| crystal | symmetry | theory | net moment [μB/atom] |
|---|---|---|---|
| CuSi₄PdAu₂ | Cmmm, no. 65 | ML-r2SCAN+rVV10 | 0.000 |
| La3Si2 | P4/mbm | ML-r2SCAN | 0.144 |